| Formula | Method | Remark | Dens. [g cm⁻³] |
|---|---|---|---|
| melt-quenched amorphous lanthanum silicon hafnium oxynitride (La0.56Si0.36Hf0.08O0.989N0.487) | ML-r2SCAN+rVV10 | a learned potential made the glass | 5.62 |
| melt-quenched amorphous SnZrOx (Sn:Zr = 57:43) | ML-r2SCAN+rVV10 | a learned potential made the glass | 6.07 |
| a-Fe0.63Si0.24B0.13 | ML-r²SCAN | a learned potential made the glass | 6.58 |
| melt-quenched amorphous Lu0.55Ta0.31Hf0.14O1.88 | ML-r2SCAN+rVV10 | a learned potential made the glass | 9.00 |
| amorphous P85B15 oxide | ML-r2SCAN+rVV10 | a learned potential made the glass | 2.51 |
| melt-quenched amorphous Se0.58Sb0.37Ge0.05 | ML-r2SCAN+rVV10 | a learned potential made the glass | 5.12 |
| a-Ti0.61Y0.39 | ML-r²SCAN | a learned potential made the glass | 4.47 |
| melt-quenched amorphous Te0.5As0.33Ge0.17 | ML-r2SCAN+rVV10 | a learned potential made the glass | 5.25 |
| melt-quenched amorphous SiHfOx (Si:Hf = 80:20) | ML-r2SCAN+rVV10 | a learned potential made the glass | 3.38 |
| melt-quenched amorphous Zn0.85Si0.09Ta0.06Ox | ML-r2SCAN+rVV10 | a learned potential made the glass | 5.54 |
| amorphous Mo95Al5 oxynitride with 5% N | ML-r2SCAN+rVV10 | a learned potential made the glass | 4.62 |
| melt-quenched amorphous silicon zirconium magnesium oxynitride (Si0.83Zr0.12Mg0.05O1.698N0.168) | ML-r2SCAN+rVV10 | a learned potential made the glass | 2.68 |